Within ML-r2SCAN, Rb₄U₃Mo₃O₂₀ (P1) is found to have an elastic tensor component C13 of 19 GPa.

Within ML-r2SCAN+rVV10, RhIn5Se4S4 (P-42m) is found to have a characteristic Debye temperature Θ of 197 K.